Predictions of a model fitted to DFT.

## PdCu<sub>5</sub>Se<sub>4</sub>(001) surface (#81)
ML-r2SCAN meta-GGA results
electron work function: 5.2 eV

## Zr2Pd2Zn (P4/mbm)
ML-r2SCAN meta-GGA results
K<sub>0</sub>: 138 GPa